{"compound": "Mn2H2O4Mg", "space_group": "P212121", "method": "ML-r²SCAN and r²SCAN+rVV10", "static permittivity": 9.2}
{"compound": "CrLaF6", "space_group": "R-3", "method": "ML-r²SCAN+U and HSE06", "static permittivity": 7.6}
{"compound": "Ir3ZnSr9O17", "space_group": "P-1", "method": "ML-PBEsol+U", "static permittivity": 23.2}
{"compound": "IrTiSrO6", "space_group": "P312", "method": "ML-r²SCAN and HSE06", "static permittivity": 21.2}
{"compound": "Zn4SrBaB4O12", "space_group": "P2_1/c", "method": "ML-r2SCAN meta-GGA", "static permittivity": 9.1}
{"compound": "Hf7Ca2O16", "space_group": "R-3", "method": "ML-PBE0", "static permittivity": 18.4}
{"compound": "Sr3Te2Se", "space_group": "Immm", "method": "ML-r²SCAN and r²SCAN+rVV10", "static permittivity": 10.5}
{"compound": "UPuYLaSr4O12", "space_group": "P2_12_12_1", "method": "ML-r2SCAN meta-GGA", "static permittivity": 17.9}
{"compound": "SnNa2TeO6", "space_group": "P2_1/c", "method": "ML-r2SCAN meta-GGA", "static permittivity": 12.9}
{"compound": "Ag2TeS4", "space_group": "Pnma", "method": "ML-r2SCAN meta-GGA", "static permittivity": 12.6}
{"compound": "In2Al4Se3S6", "space_group": "P1", "method": "ML-r²SCAN and r²SCAN+rVV10", "static permittivity": 8.4}
{"compound": "GeAsO4", "space_group": "Cm", "method": "ML-r2SCAN meta-GGA", "static permittivity": 6.9}
{"compound": "Ba3KSbTe2", "space_group": "Cc", "method": "ML-PBEsol+U", "static permittivity": 14.7}
{"compound": "CdY2Gd2Se2S5", "space_group": "P-1", "method": "ML-r2SCAN meta-GGA", "static permittivity": 17.0}
{"compound": "Ra6Ba3K7B3O17", "space_group": "Pc", "method": "ML-r²SCAN+U and HSE06", "static permittivity": 16.1}
{"compound": "MnRb3Cl5", "space_group": "I4/mcm", "method": "ML-r²SCAN+U+rVV10 and HSE06", "static permittivity": 5.91}
{"compound": "In3AlY10S21", "space_group": "P-6m2", "method": "ML-r2SCAN meta-GGA", "static permittivity": 14.4}
{"compound": "Sr2BiYO6", "space_group": "R3", "method": "ML-r2SCAN meta-GGA", "static permittivity": 14.8}
{"compound": "PdBi2O5", "space_group": "Pnma", "method": "ML-r2SCAN meta-GGA", "static permittivity": 46.9}
{"compound": "In3CdAsSe4", "space_group": "C222_1", "method": "ML-r²SCAN+rVV10", "static permittivity": 10.9}
{"compound": "ZrSbO3N", "space_group": "P2_1", "method": "ML-HSE06 hybrid DFT", "static permittivity": 20.5}
{"compound": "TlNpO5C", "space_group": "P6_3/mmc", "method": "ML-r2SCAN meta-GGA", "static permittivity": 10.9}
{"compound": "MnKF3", "space_group": "I4/mcm", "method": "ML-r²SCAN and HSE06", "static permittivity": 10.1}
{"compound": "Ca2Ge3O8", "space_group": "P4_332", "method": "ML-r2SCAN meta-GGA", "static permittivity": 9.6}